{"compound": "triclinic C7H7BBr2O4", "space_group": "P-1, triclinic", "method": "ML-r2SCAN shifted to the HSE06 gap", "direct absorption coefficient at 589 nm [per μm]": 0.0}
{"compound": "tetragonal Ag1 Nb2 Pd2", "space_group": "P4/mbm, tetragonal", "method": "ML-DFT (r2SCAN)", "stiffness coefficient c66 [GPa]": 64.7}
{"compound": "cubic Co1 Ti1 Zn2", "space_group": "F-43m, cubic", "method": "ML-DFT (r2SCAN)", "−ε′/ε″ (633 nm)": 0.03}
{"compound": "tetragonal Mo2 O12 Pr2 Rb1 V1", "space_group": "I4mm, tetragonal", "method": "ML-DFT (r2SCAN)", "vibrational Helmholtz energy A_vib at 1000 K [meV per atom]": -250}
{"compound": "Nb4V2Ga2GeW2", "space_group": "R-3", "method": "ML-DFT (r2SCAN)", "current spin polarization [%]": -2}
{"compound": "triclinic As2 F2 Fe1 O8 V1", "space_group": "P-1, triclinic", "method": "ML-r2SCAN+U", "d(log moment)/d(log volume)": -0.01}
{"compound": "LiPS2", "space_group": "R-3", "system": "at 300 K", "method": "ML-DFT (r2SCAN)", "frequency ω at which the normalized cumulative κL reaches 90% [cm^-1]": 131}
{"compound": "Cs2Sr2BiSb", "space_group": "P4mm", "method": "ML-r2SCAN shifted to the HSE06 gap+SOC", "η_max of an ideal 0.5 μm thick solar cell (direct transitions only) [%]": 24.0}
{"compound": "orthorhombic Bi1 Se4 Te1", "space_group": "P21212, orthorhombic", "method": "ML-r2SCAN+rVV10", "D_calc [g/cc]": 6.11}
{"compound": "orthorhombic bismuth niobate (BiNbO4)", "space_group": "Pnna, orthorhombic", "system": "Ti_Nb", "method": "ML-r2SCAN, against HSE06's band edges", "min(ET − EV, EC − ET) for the deepest defect level [eV]": 0.91}
{"compound": "In3Si2Ag3Te7S2", "space_group": "Pnma", "method": "ML-r2SCAN+rVV10", "ratio of bulk modulus to shear modulus": 2.39}
{"compound": "orthorhombic Ba2 Cr3 O7 Y1", "space_group": "Pmmm, orthorhombic", "method": "ML-r2SCAN+U shifted to the HSE06 gap", "refractive index at 589 nm for light polarized along c": 2.47}
{"compound": "orthorhombic F6 K1 Sc1 Zn1", "space_group": "Cmcm, orthorhombic", "method": "ML-r2SCAN shifted to the HSE06 gap", "refractive index at 589 nm for light polarized along c": 1.44}
{"compound": "Lu3Mg6ScO12", "space_group": "P-1", "method": "ML-hybrid DFT (HSE06)", "predicted Eg^SOC [eV]": 5.84}
{"compound": "tetragonal Au1 Pd2 Sr1", "space_group": "P4/mmm, tetragonal", "method": "ML-DFT (r2SCAN)", "formation energy E_f calculated with spin–orbit coupling (SOC) [eV per atom]": -0.52}
{"compound": "tetragonal Ir1 Nb1 Ta2", "space_group": "P42/mmc, tetragonal", "method": "ML-DFT (r2SCAN)", "interband imaginary permittivity ε″ at 0.75 eV": 64}